Surrogate-model predictions

compound & symmetry & system & theory & remark & +2/+1 charge-state transition energy above the VBM [eV] \\
\hline
wurtzite BeO & P63mc & Cl_i-N_i pair & ML-HSE06 & shallow levels aren't counted & 1.86 \\